Surrogate-model predictions for materials that may not exist (not first-principles results)

When C9H10N2O (space group P-1) is calculated with ML-HSE06 hybrid DFT, the optical polarizability is 18 Å³ per formula unit.